Estimates, from a fitted model

What's the ML-estimated dielectric constant of Cu2ScLiB4O10 [P21/c]? It's 8.9.
What's the ML-estimated Young's modulus of Im-3 ZrOs4Sb12? It's 173 GPa.